Calculated results with some random noise added

beta-Si3N4, nitrogen vacancy beside a Si_N substitution by approximate HSE06 → (+3/+2) level measured from the valence band maximum -0.04 eV